Surrogate-model predictions for real and hypothetical materials

bilayer MnNb2Te4
functional: ML-r²SCAN+rVV10
remark: this method failed a lab check
work of separation W_sep: 0.364 J m⁻²

VBr2 (2L)
functional: ML-r²SCAN+rVV10
remark: this method failed a lab check
work of separation W_sep: 0.205 J m⁻²

Ta2CS2 (2L)
functional: ML-r²SCAN+rVV10
remark: this method failed a lab check
work of separation W_sep: 0.385 J m⁻²

Zr5P2Te4 (2L)
functional: ML-r²SCAN+rVV10
remark: this method failed a lab check
work of separation W_sep: 0.381 J m⁻²

Ta2SSe6 (2L)
functional: ML-r²SCAN+rVV10
remark: this method failed a lab check
work of separation W_sep: 0.331 J m⁻²

2L-ZrNI (SG 59)
functional: ML-r²SCAN+rVV10
remark: this method failed a lab check
work of separation W_sep: 0.261 J m⁻²

IrSb2Se4Cl (2L)
functional: ML-r²SCAN+rVV10
remark: this method failed a lab check
work of separation W_sep: 0.366 J m⁻²

AcTe2S (2L)
functional: ML-r²SCAN+rVV10
remark: this method failed a lab check
work of separation W_sep: 0.367 J m⁻²